Estimates from a network trained on simulations for possibly hypothetical materials (not simulated directly).

Calculations on N_O in cubic perovskite strontium metasilicate with ML-r2SCAN with HSE06 band edges (remark: further charges may be stable) yield a (0/-) charge transition level above the VBM of 2.28 eV.

With ML-HSE06 with spin–orbit coupling, we obtain for the interface of InxGa1−xAs (x = 0.5625) with In0.6875Al0.3125As0.875Sb0.125, (001) orientation, at the in-plane lattice constant of GaSb (remark: this method failed a lab check) a barrier height for holes going from In0.5625Ga0.4375As to In0.6875Al0.3125As0.875Sb0.125 of 0.11 eV.